Crystal	Symmetry	Theory	Stiffness matrix element C33 [GPa]
Nb₄Zn₅	I4/mmm, tetragonal	ML-r2SCAN meta-GGA	169